Estimated by a model fitted to DFT

compound & space group & case & functional & remark & result \\
\hline
wurtzite gallium nitride & - & Al$_{\mathrm{Ga}}$-Fe$_{\mathrm{i}}$ complex & ML-HSE06 & - & binding energy (positive if they attract) (Al_Ga(0) + Fe_i(+2) → Al_Ga–Fe_i(+2)) 0.04 eV \\
polar orthorhombic hafnium oxide & Pca2$_1$ & C$_{\mathrm{O}}$-W$_{\mathrm{Hf}}$ complex & surrogate HSE06 & - & binding energy (positive if they attract) (C_O(-2) + W_Hf(+1) → C_O–W_Hf(-1)) 2.01 eV \\
alpha-Al2O3 & R-3c & C on O's site next to interstitial Cl & ML-estimated HSE06 & shallow levels aren't counted & transition level above valence band (+1/0) 3.71 eV \\
zinc-blende boron arsenide & - & Si$_{\mathrm{B}}$-Cu$_{\mathrm{i}}$ complex & surrogate HSE06 & - & binding energy (positive if they attract) (Fermi level at mid-gap) -0.37 eV \\
hexagonal germanium dioxide & - & complex of Hf at the Ge position and a vanadium interstitial defect & surrogate HSE06 & - & binding energy (positive if they attract) (Hf_Ge(0) + vanadium_i(0) → Hf_Ge–vanadium_i(0)) 0.52 eV \\
TiO2 & P42/mnm & Mn migration by the interstitial mechanism, rutile, charge +2 & ML-predicted r2SCAN & - & migration barrier 0.85 eV \\
ordered Hf$_{0.5}$Zr$_{0.5}$O$_2$ & Pc & Cu$_{\mathrm{Hf}}$-Ta$_{\mathrm{Hf}}$ complex, ordered arrangement of the alloy atoms & estimated HSE06 & - & binding energy (positive if they attract) (Cu_Hf(0) + Ta_Hf(+1) → Cu_Hf–Ta_Hf(+1)) 0.29 eV \\
bixbyite indium oxide & Ia$\bar{3}$ & Pd$_{\mathrm{i}}$ migration, q = 0 & ML-predicted r2SCAN & - & migration barrier 0.87 eV \\
diamond (carbon) & - & C$_{\mathrm{i}}$-O$_{\mathrm{i}}$ complex & ML-HSE06 & - & binding energy (positive if they attract) (C_i(+1) + O_i(0) → C_i–O_i(+1)) 3.58 eV \\
4H-silicon carbide & P6$_3$mc & P$_{\mathrm{Si}}$-Pd$_{\mathrm{Si}}$ complex & estimated HSE06 & shallow levels aren't counted & transition level above valence band (+1/0) 0.72 eV \\
zinc-blende cadmium telluride & F$\bar{4}$3m & F–vacancy pair moving on the Te sublattice, q = +1 & estimated HSE06 & - & migration barrier 1.68 eV \\
h-boron nitride & - & V$_{\mathrm{B}}$-K$_{\mathrm{i}}$ complex & surrogate HSE06 & shallow levels aren't counted & transition level above valence band (0/-1) 1.89 eV \\